Values estimated by a neural network for real and hypothetical materials:

With ML-DFT (r2SCAN), we obtain for Hg15P10Se16S24 in No. 118 (for T = 300 K) a median vg of heat-carrying phonons of 1.18 km s⁻¹.
Calculations on BaSiV2O8 in No. 147 (for T = 300 K) with ML-DFT (r2SCAN) yield a median vg of heat-carrying phonons of 2.5 km s⁻¹.